Values estimated by a neural network for known or invented materials:

compound	symmetry	theory	remark	highest Γ-point phonon frequency [cm⁻¹]
BaZn(CN₂)₂	No. 61	ML-r2SCAN	without LO-TO splitting	2155
NaBiO₃	No. 56	ML-r²SCANh	without LO-TO splitting	665
Ga₃VO₆	No. 206	ML-r²SCAN+U	without LO-TO splitting	717
IrSnCu	No. 198	ML-r2SCAN	without LO-TO splitting	220
Zn₂GaNbO₆	No. 14	ML-r2SCAN	without LO-TO splitting	793
Cu₂MnWO₈	No. 123	ML-r²SCAN+U	without LO-TO splitting	827
Ga₂Mo₃O₁₂	No. 60	ML-HSE06	without LO-TO splitting	1053
Ba₃Y₃Sc₃Ge₂P₉	No. 38	ML-r2SCAN	without LO-TO splitting	356
TbSI	Pmmn	ML-r²SCAN+rVV10	without LO-TO splitting	302
PdO2	C2	ML-r2SCAN	without LO-TO splitting	658
CsRbIn8As6S4	P1	ML-r2SCAN	without LO-TO splitting	321
BaP₂O₆	No. 21	ML-r2SCAN	without LO-TO splitting	1260
Cs4SrNi3F12	R-3m	ML-r²SCAN+U	without LO-TO splitting	484
SrCaTi2V4O16	C2/c	ML-r2SCAN	without LO-TO splitting	993
ThAs₈O₁₈	No. 15	ML-r2SCAN	without LO-TO splitting	971
Mg₃Nb₂O₈	No. 15	ML-r²SCAN0	without LO-TO splitting	863